Estimated by a model fitted to DFT

Calculations on a C_Al substitution next to a missing Al atom in θ-Al2O3 with surrogate HSE06 yield an energy lowering upon pairing, C_Al(-1) + v_Al(-3) → C_Al–v_Al(-4) of -0.57 eV.